Estimated by a model fitted to DFT

## alpha-quartz SiO2, V_Si defect in the first coordination shell of the Fe_Si substitutional defect
ML-estimated HSE06 results
binding energy evaluated at mid-gap: 1.54 eV

## In0.5Ga0.5As, with In and Ga in alternate (001) planes (the real alloy is mostly random), W occupying one Ga site next to a single Si atom replacing In
ML-estimated HSE06 results
binding energy (positive if they attract) (Si_In(+1) + W_Ga(+1) → Si_In–W_Ga(+2)): -0.27 eV

## 3C-SiC (space group F-43m), nearest-neighbor pair of a chlorine atom occupying a carbon site and aluminum replacing a silicon atom
estimated HSE06 results
remark: shallow levels aren't counted
transition level above valence band (+2/+1): 1.84 eV

## fluorite CaF2, complex of S on the F site and Ta substituting for Ca
ML-estimated HSE06 results
energy gain upon S_F(-1) + Ta_Ca(+2) → S_F–Ta_Ca(+1): 2.27 eV

## C (space group Fd-3m), Mg replacing a C atom paired with interstitial N
ML-estimated HSE06 results
energy released by the reaction Mg_C(-2) + N_i(0) → Mg_C–N_i(-2): 1.37 eV

## BAs (space group F-43m), +3 state of mobile interstitial Y, zinc-blende
ML-predicted HSE06 results
diffusion barrier: 2.6 eV

## w-AlN, nearest-neighbour pair of one N atom in an interstitial position and Se on the N sublattice
ML-estimated HSE06 results
stabilization energy of the pair in Se_N(+1) + N_i(-1) → Se_N–N_i(0): 0.97 eV

## wurtzite GaN, substitutional Na on the Ga site with the F_N substitutional defect as its nearest neighbour
ML-predicted HSE06 results
remark: shallow levels aren't counted
charge transition level (+1/0) below the conduction band minimum: 2.9 eV

## theta-Al2O3, complex of Y replacing an Al atom and a vacancy on the Al site
ML-estimated HSE06 results
binding energy associated with Y_Al(0) + v_Al(-2) → Y_Al–v_Al(-2): 0.45 eV

## rutile TiO2 (space group P42/mnm), nearest-neighbour pair of Sb substituting for Ti and Mn occupying one Ti site
estimated HSE06 results
remark: shallow levels aren't counted
energy of the +1/0 transition above the valence band top: 1.69 eV

## Y2O3 (space group Ia-3), W hopping via vacancies, bixbyite, on Y's site, paired with a vacancy of Y, charge 0
ML-HSE06 results
migration enthalpy: 3.35 eV

## monoclinic HfO2, 1NN complex of substitutional Se on the O site with Al substituting for Hf
ML-HSE06 results
remark: shallow levels aren't counted
position of the +3/+1 level above the VBM: 1.83 eV

## wurtzite ZnO (space group P63mc), N_i defect paired with a single Al atom replacing Zn at nearest-neighbour distance
ML-estimated HSE06 results
association energy for Al_Zn(+1) + N_i(+1) → Al_Zn–N_i(+2): -0.53 eV

## zinc-blende GaAs, Mn on Ga's site next to N on As's site
ML-predicted HSE06 results
charge-conserving binding energy for Mn_Ga(-1) + N_As(0) → Mn_Ga–N_As(-1): 0.37 eV

## germanium, Si on the Ge site beside Mn substituting for Ge
ML-HSE06 results
complex binding energy for total charge -1: 0.03 eV

## rutile SnO2, Sb_Sn-Li_i complex
ML-estimated HSE06 results
binding energy (positive if they attract) (Fermi level at mid-gap): -0.37 eV